Output of a DFT surrogate for possibly hypothetical materials (not first-principles results)

ML-r2SCAN run on monoclinic Ni4Ta5 in C2/m finished: interband ε2 (2 eV) = 23.8
ML-r2SCAN run on tetragonal Ca2Mg3AgSn4 in P-4m2 finished: interband ε2 (2 eV) = 18.4
ML-r2SCAN run on tetragonal Sc5RuPt4 in P4/mmm finished: interband ε2 (2 eV) = 8.5
ML-r2SCAN run on cubic MgHfAgIn in F-43m finished: interband ε2 (2 eV) = 15.6
ML-r2SCAN+rVV10 run on CuSc2Se4 in C2/m finished: interband ε2 (2 eV) = 4.09
ML-r2SCAN run on monoclinic Zr3V2Sn4 in C2/m finished: interband ε2 (2 eV) = 19.6
ML-r2SCAN run on orthorhombic Zr4W3Re5 in Amm2 finished: interband ε2 (2 eV) = 34.2
ML-r2SCAN+rVV10 run on Y3BiTe in P21/m finished: interband ε2 (2 eV) = 10.1
ML-r2SCAN run on monoclinic Y4MgSc3Bi4Au4 in Cm finished: interband ε2 (2 eV) = 17.0
ML-r2SCAN run on tetragonal TiVIr in P4mm finished: interband ε2 (2 eV) = 31.3
ML-r2SCAN run on tetragonal TeY4Zn5 in P4/mmm finished: interband ε2 (2 eV) = 18.6
ML-r2SCAN run on Ti2RhSi in Amm2 finished: interband ε2 (2 eV) = 25.0